Estimated by a model fitted to DFT

Crystal	Method	Work per unit area to separate the interface into two free surfaces [J/m²]
monoclinic HfO2 (11-1) on a tetragonal BaHI (001) substrate	ML-r²SCAN+rVV10	0.3